Output of a DFT surrogate for real and hypothetical materials (not first-principles results)

With ML-r2SCAN, we obtain for the (111) surface of Pd2Ir6B [Fm-3m] a mean in-plane tensile surface stress of 3.52 N/m. With ML-HSE06, we obtain for C on Se's site in PtSnSe [Pca21] (remark: further charges may be stable) an E_CBM - E(0/-) of 0.10 eV.